Machine-learning estimates, not calculations

When orthorhombic Gd3NbO7 (100) on orthorhombic Y3TaO7 (100) is calculated with ML-r2SCAN+rVV10, the work of separation W_sep is 2.17 J m-2.
When hexagonal YGa2 (0001) on rhombohedral YOF (0001) is calculated with ML-r2SCAN+rVV10 (remark: this method failed a lab check: work of separation), the work of separation W_sep is 0.83 J m-2.